README: all listed values are machine-learned estimates of what the stated method would give and should not be cited as calculations or measurements. Some random noise has been added.

In the case of a film of CoAl(110) on TiSi2(111) (C54 type) with B at 0.19 monolayer coverage at the interface (remark: not checked against measurements), the work of separation (relaxed, with the impurity staying on whichever surface gives the lower energy) from surrogate r2SCAN is 2.9 J m-2.
In this work, the neutral binding energy (referenced to the two isolated neutral defects, positive if pairing is favoured) for the defect formed when a vacancy on the Se sublattice captures the Fe adatom in single-layer WSe2 at the surrogate HSE06 level is 2.55 eV.
For Cd on Ge's site next to Ta on Ge's site in diamond-cubic Ge (Fd-3m), the surrogate HSE06 binding energy (positive if they attract) (between neutral defects) is 0.9 eV.
For a system consisting of the Sc(0001)/CrB-structured VB(101) stack with B at 3.0 atoms per nm² between the layers (remark: not checked against measurements), the surrogate r2SCAN relaxed work of separation (cost per unit area of detaching the film, with the impurity on the more favourable face) is 3.87 J m-2.
If you need the binding energy (positive if they attract) (between neutral defects) for a substitutional hafnium dopant paired with an interstitial manganese atom in diamond cubic silicon, surrogate HSE06 gives about 1.5 eV.
When Rh(001) deposited over a sheet density of 1.3e15 O atoms per cm² on rutile-structured IrO2(100) (remark: not checked against measurements) is treated with surrogate r2SCAN, the film-substrate work of separation (including relaxation, with the impurity remaining on the surface where it is more stable) is 1.42 J m-2.
For the sequential binding energy (energy with which the preformed neutral cluster holds one further neutral interstitial) for the Ag interstitial added to a vacant site bordered by four Be in substitutional positions in silicon, the surrogate HSE06 value is 2.91 eV.
Evaluating the interfacial work of separation for orthorhombic perovskite-structured SrHfO3(001) covered first with 4.3e14 atoms/cm² of B and then with RuAl(110) (remark: this method failed a lab check: a work of adhesion's change between two substrates) with surrogate r²SCAN+rVV10 gives 2.0 J m-2.
For an interface between Co and Si(100) containing Se on the Si sublattice (remark: an idealized interface), we find the surrogate r2SCAN segregation energy to be -1.60 eV.
